| compound | functional | remark | result |
|---|---|---|---|
| Hg0.5Zn0.5S/In0.6875Ga0.3125As0.4375Sb0.5625 (substrate: GaAs(110)) | ML-HSE06+SOC | this method failed a lab check | barrier height for electrons going from Hg0.5Zn0.5S to In0.6875Ga0.3125As0.4375Sb0.5625 0.3 eV |
| GaSb/Zn0.875Cd0.125S0.5Te0.5 (substrate: InP(001)) | ML-HSE06+SOC | this method failed a lab check | barrier height for electrons going from GaSb to Zn0.875Cd0.125S0.5Te0.5 0.0 eV |
| Al0.8125Ga0.1875As/GaAs0.0625P0.9375 (substrate: GaAs(110)) | ML-HSE06+SOC | this method failed a lab check | barrier height for electrons going from Al0.8125Ga0.1875As to GaAs0.0625P0.9375 -0.1 eV |
| Hg0.0625Cd0.9375Te/Zn0.3125Cd0.6875Te (substrate: Zn0.3125Mg0.6875Te(001)) | ML-HSE06+SOC | this method failed a lab check | barrier height for electrons going from Hg0.0625Cd0.9375Te to Zn0.3125Cd0.6875Te 0.2 eV |
| CdSe/Zn0.5625Mg0.4375Te on ZnSe0.25Te0.75(001) | ML-HSE06+SOC | this method failed a lab check | barrier height for electrons going from CdSe to Zn0.5625Mg0.4375Te 1.6 eV |
| AlAs/Al0.0625Ga0.9375As0.5625P0.4375 (substrate: GaAs(001)) | ML-HSE06+SOC | this method failed a lab check | barrier height for electrons going from AlAs to Al0.0625Ga0.9375As0.5625P0.4375 0.2 eV |
| MgS0.1875Te0.8125/Hg0.25Cd0.75S0.0625Te0.9375 on CdTe(001) | ML-HSE06+SOC | this method failed a lab check | barrier height for electrons going from MgS0.1875Te0.8125 to Hg0.25Cd0.75S0.0625Te0.9375 -1.2 eV |
| Si0.25Ge0.6875Sn0.0625/AlAs0.125P0.875 (substrate: Si0.5Ge0.5(001)) | ML-HSE06+SOC | this method failed a lab check | barrier height for electrons going from Si0.25Ge0.6875Sn0.0625 to AlAs0.125P0.875 -0.4 eV |
| Cd0.0625Zn0.9375O/Al0.125Ga0.875N (substrate: AlN(0001)) | ML-HSE06+SOC | this method failed a lab check | barrier height for electrons going from Cd0.0625Zn0.9375O to Al0.125Ga0.875N 0.8 eV |
| AlSb/AlAs0.125Sb0.875 (substrate: GaSb(001)) | ML-HSE06+SOC | this method failed a lab check | barrier height for electrons going from AlSb to AlAs0.125Sb0.875 0.0 eV |
| GaAs0.875Sb0.125/GaAs0.6875P0.3125 (substrate: GaAs(110)) | ML-HSE06+SOC | this method failed a lab check | barrier height for electrons going from GaAs0.875Sb0.125 to GaAs0.6875P0.3125 0.1 eV |
| In0.5Ga0.5As0.9375Sb0.0625/AlAs0.75Sb0.25 (substrate: In0.125Ga0.875As(001)) | ML-HSE06+SOC | this method failed a lab check | barrier height for electrons going from In0.5Ga0.5As0.9375Sb0.0625 to AlAs0.75Sb0.25 0.5 eV |